1. In0.1875Ga0.8125Sb0.8125P0.1875/Al0.5625Ga0.4375As0.5625P0.4375 heterostructure grown on AlP(001): ML-HSE06 + spin-orbit coupling (remark: this method failed a lab check) electron barrier from the first layer into the second 0.18 eV
2. In0.375Al0.625N/Al0.3125Ga0.6875N on AlN(0001): ML-HSE06 + spin-orbit coupling (remark: this method failed a lab check) electron barrier from the first layer into the second 0.89 eV
3. AlxGa1−xAs (x = 0.1875)/In0.0625Al0.9375As0.625P0.375 heterostructure grown on GaAs(001): ML-HSE06 + spin-orbit coupling (remark: this method failed a lab check) electron barrier from the first layer into the second -0.14 eV
4. In0.5625Al0.4375P/AlSb on Hg0.5Cd0.5S(110): ML-HSE06 + spin-orbit coupling (remark: this method failed a lab check) electron barrier from the first layer into the second 0.25 eV